MoSeS (space group P6_3mc, no. 186), substitutional Sb on the Mo site (Sb_Mo); ML-r2SCAN+rVV10 with HSE06 band edges (remark: further charges may be stable); (+/0) defect level above the top of the valence band: 0.1 eV